Machine-learning estimates, not calculations

| formula | space group | case | method | remark | result |
|---|---|---|---|---|---|
| zinc blende aluminum arsenide | F-43m, cubic | As-site N neighboring a missing As atom | ML-predicted HSE | - | complex binding energy (> 0 is attractive) for (N_{As}–v_{As})′ from N_{As}^{×} + v_{As}′ 0.29 eV |
| ordered Hf0.5Zr0.5O2 | Pc, monoclinic | Zr-site Ba neighboring Hf-site Ga, an ordered alloy | ML-predicted HSE | - | complex binding energy (> 0 is attractive) for (Ba_{Zr}–Ga_{Hf})^{•} from Ba_{Zr}^{•} + Ga_{Hf}^{×} 1.34 eV |
| Sc2O3 | Ia-3 | S migration by the vacancy mechanism, bixbyite, on O's site, paired with a vacancy of O, charge 0 | ML-r²SCAN | - | migration barrier 3.05 eV |
| BeO | P63mc | Ti migration by the interstitial mechanism, wurtzite, charge +2 | estimated r²SCAN | - | migration barrier 1.28 eV |
| boron arsenide | F-43m, cubic | Cr hopping between interstitial positions, zinc-blende, doubly positive | ML-predicted HSE | - | migration barrier 2.06 eV |
| 2H-molybdenum disulphide | P63/mmc, hexagonal | S-site Te neighboring Mo-site Y | ML-HSE | - | complex binding energy (> 0 is attractive) for Fermi level in the middle of the gap 0.08 eV |
| rutile tin dioxide | P42/mnm, tetragonal | Sn-site Na neighboring O-site Te | estimated HSE | - | complex binding energy (> 0 is attractive) for (Na_{Sn}–Te_{O})^{•} from Na_{Sn}′ + Te_{O}^{••} 4.74 eV |
| hafnon (hafnium silicate) | - | Hf-site Al neighboring Hf-site Nb | ML-predicted HSE | shallow levels aren't counted | Ec − ε(-1/0) 3.14 eV |